Learned estimates of DFT results for real and hypothetical materials (not calculations):

- trigonal BaTa2S2 in P-3m1, no. 164: ML-HSE estimated band gap 0.00 eV
- BaGe2S3 in C2/c: ML-HSE estimated band gap 1.98 eV
- orthorhombic ScTeO2(BO4) in Pna2_1, no. 33: ML-HSE estimated band gap 4.82 eV
- monoclinic K2Pb2PdO4 in C2/c, no. 15: ML-HSE estimated band gap 2.06 eV
- trigonal Mg4GeS3O9 in P3, no. 143: ML-GW (G0W0 from r²SCAN) estimated band gap 6.01 eV
- MgNi2O4 in C2/m: ML-HSE estimated band gap 1.59 eV
- orthorhombic SrGa2Sn3 in Pmn2_1, no. 31: ML-HSE estimated band gap 0.00 eV
- triclinic C11H12BrClN2O2 in P-1, no. 2: ML-GW (G0W0 from HSE06) estimated band gap 5.47 eV
- monoclinic Ba3TlAg2F18 in P2/m, no. 10: ML-HSE estimated band gap 1.80 eV
- TlNpSn2Cl8 in P-1: ML-HSE estimated band gap 3.29 eV
- LaFe(CP)6·4H2O in Cmcm: ML-HSE estimated band gap 1.66 eV
- orthorhombic Cs4Cu2BiAs in Amm2, no. 38: ML-HSE estimated band gap 1.55 eV
- Al16Si8Se7S in P-1: ML-HSE estimated band gap 1.62 eV
- triclinic Ba4Na15Sr6F35 in P-1, no. 2: ML-HSE estimated band gap 8.41 eV
- triclinic YCr2O6 in P-1, no. 2: ML-HSE estimated band gap 2.21 eV
- BaMoO3F2 in Pmn21: ML-HSE estimated band gap 4.88 eV
- FrPSe2 in R-3m: ML-HSE estimated band gap 1.86 eV
- monoclinic K3GdBr6 in P2_1/c, no. 14: ML-HSE estimated band gap 5.50 eV
- monoclinic K2Mn3F8 in C2/m, no. 12: ML-HSE estimated band gap 4.47 eV
- triclinic Bi2Ti7O15 in P-1, no. 2: ML-HSE estimated band gap 0.88 eV
- tetragonal MgHgSi2P4 in I-4, no. 82: ML-DD-r²SCANH with spin-orbit coupling estimated band gap 2.23 eV
- triclinic Ag8Ga7SbSe8S8 in P1, no. 1: ML-HSEsol estimated band gap 1.69 eV
- cubic BaSr26O27 in Fm-3m, no. 225: ML-HSE estimated band gap 4.74 eV
- monoclinic C8H6O2N2S4 in P2_1/c, no. 14: ML-HSE estimated band gap 2.66 eV